Neural-network predictions for known or invented materials

cesium aluminum hydride Cs3Al2H9 (space group P6_3/mmc)
functional: ML-DFT (r2SCAN)
average electron effective mass: 0.63 m_e

LaSi2 on Ge(111)
functional: ML-r²SCAN with HSE06 band edges
remark: this method failed a lab check
n-type Schottky barrier height: 0.47 eV

strontium indium oxide Sr2In2O5 (space group C2/m), F on the O site, at the chemical potential limit most favorable to the defect
functional: ML-r²SCAN with HSE06 band edges
remark: further charges may be stable
defect formation enthalpy with the Fermi energy at midgap: -0.45 eV

amorphous Se80Al17Zn3 oxide
functional: ML-r²SCAN+rVV10
remark: a learned potential made the glass
dens.: 3.98 g/cm³